Output of a DFT surrogate for known or invented materials.

| compound | symmetry | theory | reflectance (633 nm) [%] |
|---|---|---|---|
| In2Au4MgBa | #166 | ML-r2SCAN meta-GGA | 69 |